- ordered Mg0.5Zn0.5P2 (space group P4_1, No. 76), (110) surface plane, from the bulk band edges: ML-HSE06 ionization energy 5.56 eV
- cerium(001) deposited on rutile-type magnesium fluoride (100): ML-r2SCAN+rVV10 with HSE06 band edges electron barrier 1.78 eV